Output of a DFT surrogate for possibly hypothetical materials

ML-r2SCAN+rVV10 predicts that trigonal SnS2(0001) deposited on tetragonal CuBSe2(101) (remark: this method failed a lab check) has a work of separation (WoS) of 0.43 J m⁻².

ML-r²SCAN predicts that BaAl2Ti2O8 (C2/c) has an estimated band-gap energy of 5.05 eV.

ML-r²SCAN predicts that crystalline W3Cr on amorphous HfO2 (remark: a learned potential made the glass) has an unrelaxed W_sep of 2.90 J m⁻².

ML-HSE predicts that the Sc_Mg defect in MgSe (Fm-3m, no. 225) (remark: further charges may be stable) has an E(+/0) - E_VBM of 2.39 eV.

ML-r²SCAN predicts that Sb6GaGe2 (P-62m, no. 189) has a formation enthalpy of 0.10 eV per atom.

ML-r²SCAN gives Sr2ZnSi2GeO9 (P-1, no. 2) an average lattice thermal conductivity κ_L at 300 K without isotope scattering (Boltzmann transport equation, r2SCAN) of 2.49 W/(m·K).

ML-HSE06 on a learned potential's paths gives In migration by the vacancy mechanism in Y9Al3In3GaN16 (P-1) (charge: 3, path: the easiest) a migration barrier of 2.05 eV.

ML-r2SCAN+U predicts that Y4FeAl7O18 (P2, no. 3) has a G of 98 GPa.

ML-HSE gives the Cl_O defect in Ba4Sn3O10 (I4/mmm, no. 139) (remark: further charges may be stable) an E(+/0) - E_VBM of 3.13 eV.

ML-r²SCAN gives a (10-18)-oriented surface of Mo2PtC (P63/mmc, no. 194) a vacuum work function of 4.49 eV.

ML-r²SCAN predicts that a (100)-oriented surface of Sr3Y3N5 (C2/c, no. 15) has a surface energy per unit area of 0.72 J m⁻².

ML-r²SCAN predicts that BaSrGa4O8 (Imm2, no. 44) has an electron effective mass of 0.37 m₀.

ML-DFT-LDA predicts that Ti2GaC (P63/mmc, no. 194) has a G of 121 GPa.

ML-r²SCAN gives La3ScV4O16 (C222, no. 21) an effective mass of holes of 4.1 m₀.

ML-r²SCAN gives Ba4LaGe3 (Pmm2) a formation enthalpy of -0.63 eV per atom.

ML-r²SCAN gives Cu5RuO4 (C2/m, no. 12) a compression modulus of 124 GPa.

ML-r2SCAN+rVV10 gives Hf24.4Mg10.9Si5.1Al1.7O29N29 glass (remark: a learned potential made the glass) a formation energy relative to the pure elements of -2.43 eV per atom.

an ML model of a dielectric-dependent hybrid + SOC predicts that the Ca0.5Ba0.5ZrO3/AgNb0.75Ta0.25O3 interface, (001) orientation, at the in-plane lattice constant of Ca0.5Pb0.5HfO3 (remark: this method failed a lab check) has an E_c(AgTa0.25Nb0.75O3) - E_c(Ba0.5Ca0.5ZrO3) of -2.02 eV.

ML-r²SCAN predicts that Ca2Y2Ag5HSe2S6 (P-1, no. 2) has a formation enthalpy of -1.25 eV per atom.

ML-r²SCAN gives the (210) surface of Si7W8 (P42/mnm) a vacuum work function of 4.60 eV.

ML-r2SCAN+rVV10 gives Pm-3m MgAg(100) on F-43m GaSb(100) (remark: this method failed a lab check) a work of separation (WoS) of 1.58 J m⁻².

ML-r2SCAN+rVV10 with HSE06 band edges predicts that the S_i defect in Bi2Te2S (P-3m1, no. 164) (in the growth environment that most promotes this defect) (remark: further charges may be stable) has a formation energy for E_F in the middle of the band gap of 1.36 eV.

ML-HSE predicts that the Zr_Hf defect in BaHf2O5 (C2/m, no. 12) (remark: further charges may be stable) has an E(0/−) - E_VBM of 4.94 eV.

ML-r2SCAN+rVV10 with HSE06 band edges predicts that orthorhombic Sb2S3(101) on top of cubic CdS(110) has an E_v(Sb2S3) - E_v(CdS) of 0.30 eV.

ML-r2SCAN+rVV10 predicts that Zn-Ge-In-Sn-O glass (cation ratio Zn:Ge:In:Sn = 60:20:12:8) (remark: a learned potential made the glass) has a Young modulus of 94 GPa.

ML-r²SCAN predicts that V3Rh3Pt2 (Pmmm, no. 47) has a compression modulus of 245 GPa.

ML-HSE gives SrLaNb2O3N3 (P1) (remark: without LO-TO splitting) a highest phonon wavenumber at q = 0 (without LO–TO splitting) of 951 1/cm.

ML-r2SCAN+rVV10 with HSE06 band edges gives P4/nmm PbClF(001) on I-42d CuPN2(110) an E_v(PbClF) - E_v(CuPN2) of -1.97 eV.

ML-r²SCAN predicts that Si-Mg-Y-O glass (cation ratio Si:Mg:Y = 63:24:13) (remark: a learned potential made the glass) has an energy of formation (E_form) of -3.04 eV per atom.

ML-r2SCAN+rVV10 with HSE06 band edges gives the Mn_Zn defect in ordered ZnTe0.5Se0.5 (P-4m2, no. 115) (remark: further charges may be stable) an E(+/0) - E_VBM of 0.01 eV.

ML-r2SCAN+rVV10 predicts that Si-B-P-O glass (cation ratio Si:B:P = 56:40:4) (remark: a learned potential made the glass) has a Young modulus of 43.9 GPa.

ML-r²SCAN predicts that a crystalline TaCaN2 gate electrode on a-Al2O3, interfacial oxygen 2 nm⁻² (remark: a learned potential made the glass) has an unrelaxed W_sep of 3.02 J m⁻².